Machine-learning estimates, not calculations

monoclinic Ni3Sn4(100)/cubic AlP(100) interface | ML-r2SCAN+rVV10 (remark: this method failed a lab check: work of separation) | W_sep 2.28 J/m²
hexagonal Sr(0001)/orthorhombic BaZnF4(110) interface | ML-r2SCAN+rVV10 (remark: this method failed a lab check: work of separation) | W_sep 1.95 J/m²